Values estimated by a neural network (not first-principles results):

rhombohedral Cs3MnZr7Cl20 in R-3c; ML-HSE06 hybrid DFT; estimated band gap: 2.00 eV
Cs3KTa4As8 in P21; ML-r2SCAN meta-GGA; bulk modulus: 22.6 GPa
Ba2NbO4 in I4/mmm; ML-r²SCAN+rVV10; plasma frequency: 2.86 eV
Pb (111)/wolframite-type MgWO4 (−111) interface; ML-r²SCAN+rVV10 with HSE06 band edges; electron barrier: 0.44 eV
CaCd11Zn4S16 in I-42m; ML-r²SCAN+rVV10; mean electron mass: 0.200 m_e
Ba2Mg in P4/m; ML-r2SCAN meta-GGA; energy of formation: 0.00 eV/atom
Bi (0001)/In2O3 (11−20) (corundum type) interface; ML-r²SCAN+rVV10 with HSE06 band edges; electron barrier: -0.42 eV
HfTiO4 in P-1, interstitial Ti; ML-HSE06 hybrid DFT (remark: further charges may be stable); transition level above valence band (+1/0): 4.36 eV
orthorhombic CaRhSn2 in Cmcm; ML-PBEsol + spin-orbit coupling; phonon-limited resistivity at 300 K: 21.1 μΩ cm
Ba3In2(AsO4)4 in P21/c, (010) surface; ML-r2SCAN meta-GGA; ionization energy: 6.55 eV
Nb3GeO in Cmcm; ML-r2SCAN meta-GGA; bulk modulus: 211 GPa
amorphous 72.6SiO2-27.4Nb2O5 (mol%); ML-r²SCAN+rVV10 (remark: a learned potential made the glass); Young's modulus: 58 GPa
Zr3TiMn3Cr6 in C2/c; ML-r2SCAN meta-GGA; estimated band gap: 0.00 eV
(11-20)-oriented hexagonal LuGaO3 surface in P6_3/m; ML-r2SCAN meta-GGA; surface energy: 1.09 J/m2
Ni3(PO4)2 in Cmm2; ML-r²SCAN+U; estimated band gap: 3.54 eV
amorphous 36ZrO2-34WO3-30SnO2 (mol%); ML-r²SCAN+rVV10 (remark: a learned potential made the glass); formation energy: -2.55 eV/atom